Surrogate-model predictions

ML-predicted HSE06 predicts that the V_C defect and Bi at a site normally held by Si side by side in 4H-SiC has an energy gain upon Bi_Si(+1) + v_C(0) → Bi_Si–v_C(+1) of 2.58 eV.